Estimates, from a fitted model

# ML-estimated band gap [eV]; ML-estimated Debye temperature [kelvin]; ML-estimated thermal conductivity [W/(m K)]
SrGaScO4: 5.12, 480, 3.03
selenium disulfide: 2.21, 164, 2.19
Ga0.44In0.56P: 1.88, 350, 15.4
NaSbSnS4: 1.95, 207, 0.89
CsGaO2: 4.92, 292, 3.14
Ti0.56Zr0.44O2: 3.58, 608, 3.64
CuGa0.85In0.15S2: 2.26, 334, 3.88
EuCu2SiSe4: 2.18, 223, 1.13